Properties predicted by machine learning for real and hypothetical materials.

crystal  space group  case  theory  result
Ta$_2$O$_5$(100) surface  #15  from the bulk band edges  ML-r2SCAN  E$_{vac}$ − E$_{VBM}$ 8.2 eV
TiMnLu$_2$O$_6$  #14  -  ML-r²SCAN+U  bulk modulus B$_0$ 179 GPa